ML estimates for known or invented materials.

crystal  symmetry  system  functional  result
BiPt2O6  C2/c  -  ML-r²SCAN  imaginary part of the interband dielectric function at 3 eV 5.45
tetragonal CsKSnCl3F3  P4/mnc, #128  -  ML-HSE06  optical birefringence 0.043
monoclinic B2GaO4  C2/c, #15  -  ML-r2SCAN+U  m_h* (DOS) 5.8 mₑ
orthorhombic Rb3OCl  Pnma, #62  -  ML-r²SCAN  crystal binding energy relative to isolated atoms 2.80 eV/atom
orthorhombic Sm3O2F5  Immm, #71  at 300 kelvin  ML-r2SCAN+U  heat-capacity-weighted relative anharmonic linewidth (% of phonon frequency) 4.02
tetragonal CaCrPIr4Pd2  P4/m, #83  -  ML-r²SCAN  imaginary dielectric function ε_2(633 nm) 29.2
MnSn3Te4  Cm  at 300 K  ML-r²SCAN  median lifetime of heat-carrying phonons 6.7 ps
orthorhombic BiAgPtSe3  P212121, #19  -  ML-r2SCAN shifted to the HSE06 gap  predicted absorption onset energy minus bandgap 0.206 eV
orthorhombic Si3InTe  Cmcm, #63  -  ML-r²SCAN  crystal binding energy relative to isolated atoms 3.69 eV/atom
monoclinic MgNbF8  P2/c, #13  -  ML-r2SCAN+rVV10  volume per atom 13.4 Å³ per atom
Ga4As2O9  Cm  -  ML-r2SCAN+rVV10  density of states effective mass for electrons 0.76 mₑ
orthorhombic TiCo2Te3Se3  Pmmm, #47  -  ML-r2SCAN+rVV10  reflectivity (650 nm) 47.1 %
PtCl3F  C2/m  -  ML-r2SCAN+rVV10 shifted to the HSE06 gap  ideal solar cell efficiency for a 0.5 μm thick absorber with direct absorption only 6.9 %
monoclinic Mn6H10BaFeO11  Cc, #9  -  ML-r2SCAN+U+rVV10  energy separation to the next valence band of the same spin 0.022 eV
cubic BaIrIn3  Pm-3m, #221  -  ML-r²SCAN  crystal binding energy relative to isolated atoms 3.70 eV/atom
trigonal AcMnGaSiB  P-31m, #162  -  ML-r²SCAN  average interband contribution to Im(ε) in the 800–2500 nm range 28.6